formula	symmetry	case	theory	diffusion barrier [eV]
Re2Hf	P4/n	Re_{i} diffusion, path: the easiest	ML-r2SCAN on a learned potential's paths	0.77